Machine-learning estimates, not calculations

{"formula": "quartz (SiO2)", "sg": "P3221", "case": "Zn on Si's site next to interstitial F", "xc": "surrogate HSE06", "reaction energy gain for Zn_Si(-2) + F_i(-1) → Zn_Si–F_i(-3) [eV]": -1.37}
{"formula": "β-SiC", "case": "Co atom at an interstitial site beside a Cl interstitial", "xc": "surrogate HSE06", "binding energy (positive if they attract) (Fermi level at mid-gap) [eV]": 0.09}